A fitted model's guesses for possibly hypothetical materials:

With ML-r2SCAN and HSE06, we obtain for Pu3AlPt3F21 in Cm a total integrated IR intensity of 8198 km/mol.
Calculations on nickel metaphosphate in P321 with ML-r2SCAN+U and HSE06 yield a total integrated IR intensity of 7130 km/mol.
With ML-r2SCAN+rVV10 and r2SCAN, we obtain for ZrSiTe3 in P-1 a total integrated IR intensity of 1077 km/mol.
Calculations on Hf(SO3)2 in P21/c with ML-r2SCAN meta-GGA yield a total integrated IR intensity of 9361 km/mol.
With ML-r2SCAN meta-GGA, we obtain for TlTaTeO6 in P312 a total integrated IR intensity of 7755 km/mol.
Calculations on PrBi3Se7 in P21/m with ML-r2SCAN+rVV10 and r2SCAN yield a total integrated IR intensity of 3947 km/mol.
Calculations on barium tellurite in P21/c with ML-r2SCAN meta-GGA yield a total integrated IR intensity of 2612 km/mol.
Calculations on CoGaYO4 in P4122 with ML-r2SCAN+U and HSE06 yield a total integrated IR intensity of 5049 km/mol.
Calculations on ZnBeO2 in P41212 with ML-r2SCAN meta-GGA yield a total integrated IR intensity of 2753 km/mol.
Calculations on Sr4Mg2FeN5 in Cmcm with ML-r2SCAN meta-GGA yield a total integrated IR intensity of 9714 km/mol.
With ML-r2SCAN+rVV10 and r2SCAN, we obtain for KYSiSe4 in P21 a total integrated IR intensity of 1550 km/mol.
With ML-r2SCAN meta-GGA, we obtain for In(HCO2)3 in Amm2 a total integrated IR intensity of 7684 km/mol.
Calculations on Sr2Tc4NF27 in P-3m1 with ML-r2SCAN+rVV10 and HSE06 yield a total integrated IR intensity of 8770 km/mol.
With ML-r2SCAN+rVV10 and r2SCAN, we obtain for barium triselenide in P-421m a total integrated IR intensity of 462 km/mol.
Calculations on CaNi2Fe(AsO4)3 in Imma with ML-r2SCAN+U and PBEsol+U yield a total integrated IR intensity of 12414 km/mol.
Calculations on MgAs4 in P41212 with ML-r2SCAN meta-GGA yield a total integrated IR intensity of 733 km/mol.
With ML-r2SCAN meta-GGA, we obtain for KH2C5O4 in P-1 a total integrated IR intensity of 9548 km/mol.
With ML-r2SCAN meta-GGA, we obtain for MgAgScSe3 in P21/m a total integrated IR intensity of 2606 km/mol.
With ML-r2SCAN meta-GGA, we obtain for SnTaO4 in P-1 a total integrated IR intensity of 9003 km/mol.
With ML-r2SCAN meta-GGA, we obtain for NaZnAs in F-43m a total integrated IR intensity of 634 km/mol.
With ML-r2SCAN+U+rVV10 and HSE06, we obtain for C10H6CoN4NiS4 in P42/mmc a total integrated IR intensity of 3416 km/mol.
With ML-r2SCAN and HSE06, we obtain for ZnMg2O3 in C2/m a total integrated IR intensity of 3705 km/mol.
Calculations on zinc metasilicate in P21/c with ML-r2SCAN meta-GGA yield a total integrated IR intensity of 3507 km/mol.
Calculations on PbTi2S6 in C2/m with ML-r2SCAN meta-GGA yield a total integrated IR intensity of 7934 km/mol.
With ML-r2SCAN+rVV10 and r2SCAN, we obtain for In(NH3)(NH2)F2 in P21/c a total integrated IR intensity of 3586 km/mol.
Calculations on SrTaMoO6 in P42nm with ML-r2SCAN+U and HSE06 yield a total integrated IR intensity of 15840 km/mol.
With ML-r2SCAN and PBEsol+U, we obtain for Tm4Y3P3S6 in P42/m a total integrated IR intensity of 9766 km/mol.
Calculations on KCu(BrO3)3 in P-1 with ML-r2SCAN and HSE06 yield a total integrated IR intensity of 5372 km/mol.
Calculations on Ra2CaLa2O6 in I4/mmm with ML-r2SCAN meta-GGA yield a total integrated IR intensity of 8683 km/mol.
Calculations on RbZn3(NO3)4 in C2 with ML-r2SCAN and HSE06 yield a total integrated IR intensity of 10144 km/mol.
With ML-r2SCAN+rVV10 and r2SCAN, we obtain for K2AsP2 in Fmmm a total integrated IR intensity of 482 km/mol.
With ML-r2SCAN meta-GGA, we obtain for Ge(PO4)F in C2/c a total integrated IR intensity of 5498 km/mol.